ML-DFT-HSE06 gives La4CdSe3 (I4/mmm) an estimated bandgap of 0.00 eV. ML-G0W0 with spin-orbit coupling gives Sr2SbAsS5 (P21/c) an estimated bandgap of 2.81 eV.